Machine-learning estimates, not calculations

compound	space group	case	functional	result
SiC	F-43m	interstitial tin diffusion, 3C, charge 0	ML-estimated HSE06	activation energy for migration 2.15 eV
ZnTe	F-43m	Au migration by the interstitial mechanism, zinc-blende, charge +1	ML-estimated r2SCAN	rate-limiting migration barrier 0.38 eV
CdTe	-	Ge on Cd moving with a neighbouring V_Cd carrying total charge 0, zinc-blende	ML-predicted r2SCAN	migration enthalpy 1.86 eV
ZrO2	-	Ti substituting Zr and migrating via a Zr vacancy in charge state -4, tetragonal	ML-estimated HSE06	migration barrier 2.96 eV